ML estimates (not calculations).

Calculations on P63/mmc Ta2AlC(0001) on Pm-3m BaSnO3(100), fit 2 with ML-r²SCAN+rVV10 with HSE06 band edges (remark: this method failed a lab check) yield an electron injection barrier of -0.7 eV.
With ML-r²SCAN+rVV10 with HSE06 band edges, we obtain for a cubic ScPd3(100) contact to cubic Gd2Sn2O7(110) (remark: this method failed a lab check; 4f levels left out) an electron injection barrier of 1.1 eV.
With ML-r²SCAN+rVV10 with HSE06 band edges, we obtain for a hexagonal Zr(10-10) contact to tetragonal TlAlF4(001) (remark: this method failed a lab check) an electron injection barrier of 1.1 eV.
With ML-r²SCAN+rVV10 with HSE06 band edges, we obtain for a hexagonal PdTe(0001) contact to hexagonal MgMoN2(0001) (remark: this method failed a lab check) an electron injection barrier of 1.5 eV.
Calculations on P63/mmc Zn(0001) on R-3m SrZrN2(10-14) with ML-r²SCAN+rVV10 with HSE06 band edges (remark: this method failed a lab check) yield an electron injection barrier of -0.1 eV.
Calculations on a hexagonal CoSn(10-10) contact to monoclinic As2S3(010) with ML-r²SCAN+rVV10 with HSE06 band edges (remark: this method failed a lab check) yield an electron injection barrier of 1.4 eV.
With ML-r²SCAN+rVV10 with HSE06 band edges, we obtain for a cubic ScPd3(111) contact to orthorhombic SrSnO3(010) (remark: this method failed a lab check) an electron injection barrier of 0.3 eV.
With ML-r²SCAN+rVV10 with HSE06 band edges, we obtain for a cubic Rh(110) contact to tetragonal AlInP2(112) [zincblende (110)] (remark: this method failed a lab check) an electron injection barrier of 1.1 eV.
Calculations on a hexagonal Ho(0001) contact to cubic KI(110) with ML-r²SCAN+rVV10 with HSE06 band edges (remark: this method failed a lab check; 4f levels left out) yield an electron injection barrier of 0.7 eV.
With ML-r²SCAN+rVV10 with HSE06 band edges, we obtain for a cubic YB12(111) contact to tetragonal Sr4P2O(001) (remark: this method failed a lab check) an electron injection barrier of 0.8 eV.
With ML-r²SCAN+rVV10 with HSE06 band edges, we obtain for an orthorhombic CaAg(010) contact to monoclinic Nb2O5(100) (remark: this method failed a lab check) an electron injection barrier of 0.3 eV.
Calculations on Fm-3m LaTe(100) on Fdd2 Sr3P4(100), fit 3 with ML-r²SCAN+rVV10 with HSE06 band edges (remark: this method failed a lab check) yield an electron injection barrier of 0.3 eV.
Calculations on a cubic Pd(111) contact to InSe(0001) [P-6m2] with ML-r²SCAN+rVV10 with HSE06 band edges (remark: this method failed a lab check) yield an electron injection barrier of 0.2 eV.
Calculations on a cubic Pt(100) contact to tetragonal MnF2(100) with ML-r²SCAN+rVV10 with HSE06 band edges (remark: this method failed a lab check) yield an electron injection barrier of 3.2 eV.
With ML-r²SCAN+rVV10 with HSE06 band edges, we obtain for a cubic LiTl(100) contact to trigonal La2O3(01-11) (remark: this method failed a lab check) an electron injection barrier of 1.4 eV.
With ML-r²SCAN+rVV10 with HSE06 band edges, we obtain for a cubic LaMg3(110) contact to orthorhombic LaYO3(001) (remark: this method failed a lab check) an electron injection barrier of 2.2 eV.